Estimated by a model fitted to DFT

[ML-r2SCAN+rVV10] CaMoO4(001)–Pd(111) interface (remark: this method failed a lab check: a work of adhesion's change between two substrates): ideal work of separation = 0.76 J m-2
[ML-r2SCAN+rVV10] InGaO3(11-20) (P6_3/mmc)/MgGeP2(001) (I-42d) junction: ideal work of separation = 1.77 J m-2
[ML-r2SCAN+rVV10] IrGe(001) (Pnma)/YTaO4(001) (P2/c) junction (remark: this method failed a lab check: work of separation): ideal work of separation = 0.99 J m-2
[ML-r2SCAN+rVV10] NiSb(10-10) (P6_3/mmc)/ScAlN2(100) (Pmc2_1) [wurtzite (11-20)] junction (remark: this method failed a lab check: work of separation): ideal work of separation = 0.87 J m-2
[ML-r2SCAN+rVV10] CoSn2(100) (I4/mcm)/Tc(10-10) (P6_3/mmc) junction: ideal work of separation = 2.81 J m-2
[ML-r2SCAN+rVV10] Ni3Sn4(100) (C2/m)/Ni(111) (Fm-3m) junction: ideal work of separation = 3.11 J m-2
[ML-r2SCAN+rVV10] Pm-3m CsCl(110) on Pmc21 ScAlN2(110) [wurtzite (10-10)]: ideal work of separation = 0.63 J m-2
[ML-r2SCAN+rVV10] PdCoO2(0001) (R-3m)/ScGe(001) (Cmcm) junction: ideal work of separation = 4.23 J m-2